Neural-network predictions for materials that may not exist (not calculations)

We ran ML-r2SCAN+rVV10 on hexagonal Ti5Si3(10-10) on top of monoclinic Y2SiO5(11-1) (remark: this method failed a lab check) and found that its ideal work of separation is 1.90 J/m2. When tetragonal Sc4HfTl5 in P4/mmm, no. 123 is calculated with ML-r²SCAN, the estimated Eg is 0.00 eV. When trigonal NbVMn4 in P3m1, no. 156 is calculated with ML-r²SCAN, the modulus of rigidity is 88 GPa. We ran ML-r²SCAN on monoclinic Rh2Al9 in P21/c, no. 14 (remark: without LO-TO splitting) and found that its highest phonon wavenumber at q = 0 (without LO–TO splitting) is 438 cm^-1. We ran ML-r2SCAN+rVV10 on TiN(001) in contact with Al2O3(0001) (corundum type) (remark: this method failed a lab check) and found that its ideal work of separation is 1.09 J/m2. We ran ML-r2SCAN+rVV10 on aluminum boron calcium phosphorus oxide glass (B/(Al+B+Ca+P) = 0.22, Ca/(Al+B+Ca+P) = 0.07, P/(Al+B+Ca+P) = 0.06) (remark: a learned potential made the glass) and found that its formation energy per atom (E_form) is -3.04 eV/atom. When hexagonal Sc3O in P6322, no. 182 is calculated with ML-r²SCAN, the E_form is -1.59 eV/atom. We ran ML-HSE06 on a learned potential's paths on vacancy-mediated silver self-diffusion in rhombohedral AgRhO2 in R-3m, no. 166 (ion charge: 1, path: the easiest) and found that its migration barrier is 0.58 eV. We ran ML-HSE06+SOC on the junction between Al0.0625Ga0.9375Sb and InP, strained to In0.25Al0.75As (001) (remark: this method failed a lab check) and found that its conduction-band offset (second layer minus the first layer) is -0.44 eV. When tetragonal CaCN2 in I-42d, no. 122 (calculated at 300 K) is calculated with ML-r²SCAN, the lattice thermal conductivity κ_pure of isotopically pure material is 4.5 W/mK. When Ag(100)/1L-SnSe2 is calculated with ML-r2SCAN+rVV10 with HSE06 band edges (remark: this method failed a lab check), the Schottky barrier Φn is 0.01 eV. We ran ML-HSE on monoclinic RbLiSnSe2 in C2/m, no. 12 and found that its estimated Eg is 1.85 eV. We ran ML-r2SCAN+rVV10 on the (01-15) surface of Lu2Mg2Ge2Te in R-3m and found that its γ_surf is 0.88 J/m2. We ran ML-r²SCAN on rhombohedral Mg4Au3Ca in R-3m, no. 166 and found that its bare plasma frequency ωpl is 6.04 eV. We ran ML-r2SCAN+rVV10 on CsBiTe2 in C2/c and found that its E_form is -0.67 eV/atom. When a neutral vacancy on the tin sublattice (V_{Sn}) in orthorhombic K2ZnSn in Cmcm, no. 63 (in the tin-rich limit) is calculated with ML-r2SCAN+rVV10, the defect formation enthalpy ΔHf is 2.26 eV. We ran ML-r2SCAN+rVV10 on Zr3WI3Cl7 in P-43m and found that its estimated Eg is 1.10 eV. We ran ML-r2SCAN+rVV10 on Sb(01-12)/1L-ZrSe2 and found that its work per unit area to rigidly separate the interface is 0.36 J/m2. We ran ML-r2SCAN with HSE06 band edges on a zirconium antisite on the calcium site (Zr_{Ca}) in orthorhombic CaZrSe3 in Pnma, no. 62 (defect formation energy minimized over growth conditions) (remark: further charges may be stable) and found that its defect formation energy E^f for a mid-gap Fermi level is -0.47 eV. We ran an ML model of a dielectric-dependent hybrid+SOC on β-Al0.75In0.5Ga0.75O3/β-Al0.25In0.5Ga1.25O3 on β-AlIn0.25Ga0.75O3(010) (remark: this method failed a lab check) and found that its valence-band offset (first layer minus the second layer) is -0.10 eV. We ran ML-HSE on triclinic Cu8Ti15NbO40 in P1, no. 1 and found that its estimated Eg is 1.46 eV. When Ti2GaB2 in Cmmm is calculated with ML-r²SCAN, the modulus of rigidity is 148 GPa. We ran ML-r2SCAN+rVV10 on orthorhombic FeSe2(101) on top of rhombohedral RbSmO2(0001) (remark: this method failed a lab check) and found that its ideal work of separation is 0.40 J/m2. When the (111) face of cubic LuIrZn in F-43m, no. 216 is calculated with an ML model of the study of adsorption in HSE06 (starting from r2SCAN+rVV10's structures), the CO adsorption energy (HSE06) is -2.12 eV.